Estimated by a model fitted to DFT

With ML-predicted r2SCAN+rVV10, we obtain for Ni(001) on top of YAlO3(001) (orthorhombic perovskite type) (remark: this method failed a lab check: a work of adhesion's change between two substrates) an ideal work of separation of 1.76 J/m2.